Surrogate-model predictions

At the ML-HSE06 level, the Ba-on-C substitution and B substituting for C side by side in C (space group Fd-3m) shows a neutral binding energy of 3.57 eV.